compound & symmetry & method & reflectivity (450 nm) [%] \\
\hline
CaZn13 & Fm-3c & ML-r2SCAN & 71.7 \\